Values estimated by a neural network for known or invented materials (not simulated directly).

ML-r²SCAN+U run on NaNdNiWO6 (P2_1) finished: formation energy = -2.52 eV per atom
ML-DFT-HSE06 run on Mg6CdHf(BO3)6 (R-3), nitrogen-for-oxygen substitution (remark: further charges may be stable) finished: transition level above valence band (+1/0) = 0.50 eV